ML-r²SCAN gives Cs2ZnF4 (I4/mmm) an electron effective mass of 0.5 m_0. ML-r²SCAN+rVV10 gives C34H30N2NiO12 (P-1) an electron effective mass of 7 m_0. ML-r²SCAN+rVV10 gives CH4KO3P (P2_1/c) an electron effective mass of 0.6 m_0. ML-r²SCAN+rVV10 predicts that KC2TeO2F5 (P2_1/m) has an electron effective mass of 5 m_0. ML-r²SCAN predicts that C6H2N2TeBr2 (P21/c) has an electron effective mass of 3 m_0. ML-r²SCAN+U gives LiFeWO4Cl (P2_1/m) an electron effective mass of 5 m_0. ML-r²SCAN+rVV10 gives Zr3TiSe8 (R-3m) an electron effective mass of 0.6 m_0. ML-r²SCAN+rVV10 gives NaTl4Br5 (Immm) an electron effective mass of 0.4 m_0. ML-r²SCAN predicts that GeNb2O6 (R3m) has an electron effective mass of 4 m_0. ML-r²SCAN+rVV10 gives HgS5 (P-4b2) an electron effective mass of 0.6 m_0. ML-r²SCAN+rVV10 predicts that Tl2Zn(SeO3)2 (C2/m) has an electron effective mass of 0.6 m_0. ML-r²SCAN predicts that PrTa3O9 (P2_1/m) has an electron effective mass of 1.0 m_0.